Wherever a method is named below, the value is a machine-learned estimate of what it would give, not a calculation or measurement. Some random noise has been added.

Within the ML-HSE06 approximation, the interstitial trapping energy for the defect in Si made by adding interstitial Al to a complex of one vacancy and two Ga on adjoining lattice sites (remark: all defects neutral) takes the value about 4.6 eV.
What does ML-r2SCAN give for the interfacial work of separation of an interface holding S at a dose of 1.2e15 cm^-2 between CuZn(110) and TaN(001) (rock salt structure) (remark: not checked against measurements)? about 0.5 J/m².
Within ML-HSE06, the pair dissociation energy (energy needed to split the neutral pair into isolated neutral defects) for Sb at a site normally held by Si as a nearest neighbour of an interstitial Zr atom in SiGe, ordered as zinc blende (the real alloy is random) comes to about 0.3 eV.
Checked the ML-r2SCAN relaxed work of adhesion for the interface between Cu(001) and VSi-ended V3Si(001) (A15 structure) containing 5.7e14 H atoms per square centimetre (remark: not checked against measurements) and got 2.2 J/m2.
For the binding energy of the added interstitial for Si containing a single Co interstitial attached to the MgV complex (remark: all defects neutral), the ML-HSE06 value is 2.7 eV.
Turning to a complex of an interstitial Fe atom and Te at a site normally held by S at nearest-neighbour separation in bulk 2H-WS2, the ML-HSE06 pair binding energy (energy of the isolated neutral defects minus that of the neutral pair) amounts to about -0.1 eV.
Turning to a single Hf atom replacing Ge and an interstitial Co atom side by side in germanium, the ML-HSE06 binding energy (energy released when two neutral defects form a neutral pair) amounts to 1.4 eV.
The ML-HSE06 functional places the pairing energy (isolated neutral defects minus neutral pair, positive if bound) for an interstitial W atom as a nearest neighbour of Y occupying one Si site in SiGe, ordered as zinc blende (the real alloy is random) at about 2.1 eV.
With ML-HSE06, the binding energy (drop in energy from two distant neutral defects to one neutral pair) for zinc-blende ZnS with the Na_i defect sitting right next to the Zn monovacancy is about 4.93 eV.
With exchange and correlation described by ML-HSE06, the pair binding strength (energy by which the neutral pair lies below its separate neutral constituents) for the nearest-neighbour configuration of one Al atom in place of a host Ge atom and the V_Si defect in SiGe, ordered as zinc blende (the real alloy is random) is about 1.5 eV.
Question: For a defect pair in silicon with Zr on a host lattice site next to a single Ge atom replacing Si, what is the binding energy (separated minus paired, all defects neutral) in ML-HSE06? Answer: 0.4 eV.
In ML-HSE06, the pair stabilization energy (energy saved by combining two neutral defects into a neutral complex) associated with F occupying one S site immediately neighbouring an interstitial Au atom in bulk 2H-WS2 is 0.8 eV.
Applied to Bi substituting for O with the Ti interstitial as its nearest neighbour in SrTiO3, ML-HSE06 gives the binding energy (neutral pair relative to its separate neutral parts, positive if bound) as about 2.71 eV.
The short answer is that the ML-HSE06 pair dissociation energy (energy needed to split the neutral pair into isolated neutral defects) for N substituting for Ge paired with F occupying one Si site at nearest-neighbour distance in SiGe (F-43m) is 2.3 eV.
Using ML-HSE06, we find that the binding energy (cost of moving the two defects far apart, all species neutral) for a defect pair in zinc-blende CdTe with vanadium on the Cd sublattice next to Zn occupying one Cd site is about 0.3 eV.
